Estimates from a network trained on simulations (not simulated directly).

La₂Sn₄Ru₃Rh₃ [P4₂/mmc] / ML-DFT-r2SCAN / volume-normalised absorption cross-section of a small spherical particle in water over 700–1350 nm: 5.20 μm²/μm³